Q: What does ML-HSE06 + spin-orbit coupling give for In0.4375Ga0.5625As/AlAs0.8125P0.1875 on InP(001) (remark: this method failed a lab check)?
A: The electron barrier from the first layer into the second is 0.49 eV.

Task: estimate the ML-r2SCAN+rVV10 result for Cs$_{2}$O(0001) (R-3m) grown on PrH$_{2}$(110) (Fm-3m), coincidence cell 2 (remark: this method failed a lab check).
Answer: work of separation 0.30 J/m²

Task: estimate the ML-DD-RSH-CAM result for F substituting for O in CaP$_{2}$O$_{6}$ (space group Cc) (remark: further charges may be stable).
Answer: transition level above valence band (+1/0) 6.83 eV

Q: What does ML-r²SCAN give for an amorphous SiO$_{2}$–HfO$_{2}$ dielectric stack incorporating a layer of Mo–Ac–O with cation fractions of 75% Mo and 25% Ac (remark: a learned potential made the glass; this method failed a lab check; the HfO2 is largely crystalline)?
A: The threshold shift is -0.391 V.

Task: estimate the ML model of a dielectric-dependent hybrid + spin-orbit coupling result for the Ba$_{0.5}$Sr$_{0.5}$ZrO$_{3}$–Y$_{0.5}$Bi$_{0.5}$Sc$_{0.25}$Lu$_{0.75}$O$_{3}$ heterointerface, coherently strained to (001)-oriented SrHf$_{0.5}$Ge$_{0.5}$O$_{3}$ (remark: this method failed a lab check).
Answer: electron barrier from the first layer into the second 0.20 eV

Q: What does ML-HSE06 give for a-As–Se–S (41 at.% As, 29 at.% Se and 30 at.% S) (remark: a learned potential made the glass)?
A: The predicted gap without tail states is 2.40 eV.

Task: estimate the ML-r2SCAN+rVV10 result for RbMg$_{4}$Sb$_{3}$ (space group P4/mmm).
Answer: hole mass 0.66 m_e

Q: What does ML-r2SCAN+rVV10 give for the 1T-TaS$_{2}$–monolayer α-In$_{2}$Se$_{3}$ (tetrahedral In down) interface?
A: The unrelaxed work of separation is 0.25 J/m².

Q: What does ML-r2SCAN+rVV10 give for CuS$_{2}$O$_{5}$ (space group C2/c)?
A: The energy of formation is -1.06 eV per atom.

Q: What does ML-r²SCAN give for CuZnAs$_{2}$O$_{7}$ (space group P2$_{1}$/c)?
A: The bulk modulus is 88 GPa.

Q: What does ML-r2SCAN+rVV10 give for Cs2KLuCl6 (space group C2/m)?
A: The mean electron mass is 0.57 electron masses.

Q: What does ML-r²SCAN give for a (101)-oriented ordered Hf$_{0.25}$Ti$_{0.75}$ surface (space group Pmmn)?
A: The work function is 3.77 eV.

Q: What does an ML model of a dielectric-dependent hybrid + spin-orbit coupling give for the LaScO$_{3}$–K$_{0.5}$Na$_{0.5}$SbO$_{3}$ heterointerface, coherently strained to (001)-oriented BiScO$_{3}$ (remark: this method failed a lab check)?
A: The hole barrier from the first layer into the second is 0.38 eV.

Q: What does ML-r2SCAN+rVV10 with HSE06 band edges give for F-43m BeTe(110) on Pmc21 AlInN2(100) [wurtzite (11-20)], fit 3?
A: The valence offset (film less substrate) is 1.27 eV.

Q: What does ML-r²SCAN give for MgAs$_{2}$Se$_{4}$ (space group C2/m) (remark: without LO-TO splitting)?
A: The top optical phonon is 280 cm⁻¹.

Q: What does ML-r²SCAN give for a dilute Ge impurity in Ag (space group Fm-3m)?
A: The heat of solution from its element is 0.46 eV.

Task: estimate the ML-r2SCAN+rVV10 with HSE06 band edges result for monolayer SnSe on NbSe2 (remark: this method failed a lab check).
Answer: electron barrier 1.55 eV

Q: What does ML-r²SCAN give for amorphous Ag45Se32S23 (remark: a learned potential made the glass)?
A: The static dielectric constant is 19.2.

Task: estimate the ML model of a dielectric-dependent hybrid + spin-orbit coupling result for the SrSnO$_{3}$–AgTaO$_{3}$ heterointerface, coherently strained to (001)-oriented KTaO$_{3}$ (remark: this method failed a lab check).
Answer: hole barrier from the first layer into the second -1.18 eV

Task: estimate the ML-r2SCAN+rVV10 result for Pnma ZrPtGe(100) on P63/mmc MoSe2(0001) (remark: this method failed a lab check).
Answer: work of separation 1.49 J/m²

Task: estimate the ML-r2SCAN with HSE06 band edges result for Ti on Ta's site in Ta3Sb(PO4)6 (space group R3) (in the growth that favours it most) (remark: further charges may be stable).
Answer: formation energy with Fermi level in mid gap -0.11 eV

Q: What does ML-r2SCAN with HSE06 band edges give for F substituting for O in RbUO$_{2}$(NO$_{3}$)$_{3}$ (space group R-3c) (growth conditions giving the lowest defect formation energy) (remark: further charges may be stable)?
A: The formation energy with Fermi level in mid gap is 1.45 eV.

Q: What does ML-r²SCAN give for Nd$_{2}$RhSn$_{3}$ (space group P6/mmm) (remark: without LO-TO splitting)?
A: The top optical phonon is 210 cm⁻¹.

Task: estimate the ML-r2SCAN+rVV10 result for a-TaAlO$_{x}$ (Ta:Al = 78:22) (remark: a learned potential made the glass).
Answer: density 6.82 g/cm³